A fitted model's guesses for real and hypothetical materials (not calculations).

Task: estimate the ML-r2SCAN+rVV10 result for Tl3WTe2Se6 (space group P-6m2, No. 187).
Answer: zero-point energy 19.7 meV atom⁻¹

Q: What does ML-r²SCAN give for Ni3Sc3GeSi2 (space group P-62m, No. 189)?
A: The imaginary part of the dielectric function at 633 nm is 16.7.

Task: estimate the ML-r²SCAN result for a (110) slab of LiMgN (lithium magnesium nitride) (space group P4bm, No. 100) (from the bulk band edges).
Answer: electron affinity (EA) 1.15 eV

Q: What does ML-r2SCAN+U give for HfW2O6 (space group Pna21)?
A: The phonon free energy Fph(100 K) is 67.6 meV atom⁻¹.

Task: estimate the ML-r2SCAN+U shifted to the HSE06 gap result for MnCa2F6 (space group P21/c, No. 14).
Answer: Abbe no. 90

Q: What does ML-r²SCAN give for Ga2CuNiY (space group Imm2, No. 44)?
A: The daylight transmittance of a 10 nm film is 38.0 %.

Task: estimate the ML-r²SCAN result for Ag5IrFe6 (space group Cmmm, No. 65).
Answer: small-sphere absorption in water over the 700–1350 nm range 4.85 μm²/μm³

Task: estimate the ML-r²SCAN result for Ca3Al2ZnSi8Au6 (space group C2/m).
Answer: predicted band gap including spin-orbit coupling 0.00 eV

Q: What does ML-r²SCAN give for Mg7Ba6 (space group R-3m, No. 166)?
A: The reflectivity for light of wavelength 633 nm is 65.7 %.

Task: estimate the ML-r²SCAN result for ScCu2LaSr2O7 (space group Ima2, No. 46).
Answer: K/μ 1.95

Task: estimate the ML-r²SCAN result for HfZrSnC (space group P63mc).
Answer: elastic stiffness C44 96.3 GPa

Q: What does ML-r²SCAN give for BaLa2TeO7 (space group R-3m)?
A: The density-of-states mass of conduction electrons is 0.88 m_0.